These calculated values have been blurred a little, so none is exact.

The approximate HSE06 with spin–orbit coupling data give the n-SBH change for Sb for Si in plane 4 (site 6, with 4 Si as neighbours) at a contact of amorphous Ti0.50Si0.50 on Si, wide sample 6 as -0.41 eV.
Method: approximate HSE06 with spin–orbit coupling; property: n-SBH change; structure: P_Ge on the film side of the a-Ti0.50(Si,Ge)0.50/Si0.5Ge0.5 contact (sample 4, site 6, neighbors: 7 Ti + 1 Ge + 1 Si); value: 0.07 eV.
Using approximate HSE06 with spin–orbit coupling, we find that the n-SBH change for sample 7 of the interface between amorphous Ti0.50(Si,Ge)0.50 and the underlying Si0.5Ge0.5 with P-for-Ge substitution in the film (site 3, adjacent to 1 Ti and 3 Si) is -0.19 eV.
Note on P in a void on the film side of the a-Zr0.50Si0.50/Si interface (sample 2, site 2, coordinated by 3 Zr and 3 Si): n-SBH change with approximate r2SCAN (VASP, relaxed, k points: 4) is 0.15 eV.
Property: n-SBH change; system: the Se impurity occupying Si site 1 in layer 2 of an amorphous Ti0.50Si0.50 contact to Si (1 Ti and 4 Si neighbors, wide sample 1); approximate r2SCAN (VASP, relaxed) value: 0.19 eV.
With approximate r2SCAN (VASP, relaxed, k points: 6), the n-SBH change for Ga_Si at the a-Zr0.50Si0.50/Si contact (plane 4, site 1, 4 Si neighbours, sample 1) is 0.62 eV.
The approximate HSE06 with spin–orbit coupling functional places the n-SBH change for C_Ge on the film side of the a-Ti0.50(Si,Ge)0.50/Si0.5Ge0.5 contact (wide sample 3, site 3, neighbors: 4 Ti + 3 Si) at -0.1 eV.
If approximate r2SCAN (VASP, relaxed) is used for the sulfur dopant replacing germanium at site 4 of atomic plane 2 (coordinated by 2 Ge and 2 Si) at the interface between Si0.5Ge0.5 and amorphous Ti0.50(Si,Ge)0.50, wide sample 1, the resulting n-SBH change is -0.18 eV.
Applied to Si-site Se at the junction of amorphous Ti0.33(Si,Ge)0.67 with Si0.5Ge0.5 (sample no. 4, layer 3, site no. 2, local environment: 1 Ge, 3 Si), approximate r2SCAN (Ansatz, on VASP's structure, k points: 4) gives the n-SBH change as -0.17 eV.
The n-SBH change obtained with approximate r2SCAN (Ansatz, on VASP's structure) for the carbon dopant replacing germanium at site 5 of atomic plane 2 (coordinated by 3 Ge and 1 Si) at the interface between Si0.5Ge0.5 and amorphous Ti0.50(Si,Ge)0.50, wide sample 9 is about 0.02 eV.
For P substituting for Si in atomic layer 1 of the interface between amorphous Ti0.50(Si,Ge)0.50 and Si0.5Ge0.5 (site 1, coordinated by 2 Ti and 3 Si, sample 16), we find the approximate r2SCAN (VASP, relaxed) n-SBH change to be -0.1 eV.
Result for Sb_Si at the a-Ni0.50Si0.50/Si contact (plane 5, site 3, 4 Si neighbours, sample 4), approximate r2SCAN (VASP, relaxed, k points: 6, spin orbit: False) level, n-SBH change: -1.17 eV.
Note that the approximate r2SCAN (VASP, relaxed) n-SBH change for B for Ge in the film (site 5, with 5 Ti and 3 Ge as neighbours) at a contact of amorphous Ti0.50Ge0.50 on Ge, sample 3 is 0.09 eV.
For Sn for Si in plane 1 (site 1, with 3 Ge and 1 Si as neighbours) at a contact of amorphous Ti0.50(Si,Ge)0.50 on Si0.5Ge0.5, sample 15, the approximate r2SCAN (VASP, relaxed) n-SBH change is 0.09 eV.
Using approximate HSE06 with spin–orbit coupling, we find that the n-SBH change for the As-on-Si defect in atomic layer 5 (site 7, next to 4 Si atoms) of the Si/amorphous Ti0.50Si0.50 junction, wide sample 1 is -0.37 eV.
